Q: What does ML-r2SCAN meta-GGA give for Ir2Mg2Zr (space group #92)?
A: The unscreened plasma frequency is 2.5 eV.

Task: estimate the ML-r2SCAN meta-GGA result for AgAuZn6 (space group #148).
Answer: unscreened plasma frequency 7.3 eV